Task: estimate the ML-r2SCAN+rVV10 result for Ag2SiS3(10-1)/LaVO4(001) (remark: this method failed a lab check).
Answer: work of separation 0.58 J m⁻²

Q: What does ML-r2SCAN+rVV10 give for TaN(10-10) [P-62m]/InP(110) (remark: this method failed a lab check)?
A: The work of separation is 2.24 J m⁻².

Q: What does ML-r2SCAN+rVV10 give for BaMgF4(010)/trigonal SiO2(01-11) (remark: this method failed a lab check)?
A: The work of separation is 1.14 J m⁻².

Q: What does ML-r2SCAN+rVV10 give for Pt6Si5(001)/ZnAl2Se4(100) (remark: this method failed a lab check)?
A: The work of separation is 1.06 J m⁻².

Task: estimate the ML-r2SCAN+rVV10 result for LiH(100)/RbI(100) (remark: this method failed a lab check).
Answer: work of separation 0.18 J m⁻²

Task: estimate the ML-r2SCAN+rVV10 result for Nb4AlC3(0001)/Si2CN4(100) (remark: this method failed a lab check).
Answer: work of separation 2.53 J m⁻²

Q: What does ML-r2SCAN+rVV10 give for BP(100)/ferroelectric orthorhombic HfO2(100) (remark: this method failed a lab check)?
A: The work of separation is 2.24 J m⁻².

Q: What does ML-r2SCAN+rVV10 give for BaHI(001)/TaTe4(110) (remark: this method failed a lab check)?
A: The work of separation is 0.24 J m⁻².